Predictions of a model fitted to DFT for real and hypothetical materials (not first-principles results):

YMgCuZn (F-43m)
functional: ML-r²SCAN
estimated band gap E_g: 0.00 eV

V8SnPb3O24 (Pnma), tin diffusing interstitially, ion charge: 2, path: the easiest
functional: ML-HSE06 on a learned potential's paths
E_m: 1.02 eV

V2O2F3 (Cc)
functional: ML-r²SCAN+U
valence-band hole effective mass: 6.6 m_e

F-43m GaP(110) on Pnnm In4Te3(100), fit 2
functional: ML-r²SCAN+rVV10 with HSE06 band edges
valence band lineup (GaP measured from In4Te3): -0.65 eV

Na4PtHf4N6 (P2/m), neutral nitrogen-site vacancy (V(N)), at the N-rich extreme
functional: ML-r²SCAN
formation energy: 3.49 eV

Li2Ni6IrH9 (P-31m)
functional: ML-r²SCAN
E_f: -0.09 eV atom⁻¹

a-Ti0.52Si0.43Ta0.05O2.02
functional: ML-r²SCAN with HSE06's shift
remark: a learned potential made the glass; this method failed a lab check
estimated optical band gap (Tauc): 4.43 eV

Ti2AlCuGePt (0001) surface (P-3m1)
functional: ML-r²SCAN
surface energy: 1.57 J/m^2

Sn2VSbO6 (310) surface (Cmc2_1)
functional: ML-r²SCAN
ionization potential (IP): 5.66 eV

Ba2Ti3Sn (010) surface (Pma2)
functional: ML-r²SCAN
surface energy: 0.35 J/m^2

Ba16BiSbAsPt2N2 (R3m)
functional: ML-r²SCAN+rVV10
plasma frequency: 1.07 eV

FeAg (F-43m)
functional: ML-r²SCAN+rVV10
estimated band gap E_g: 0.00 eV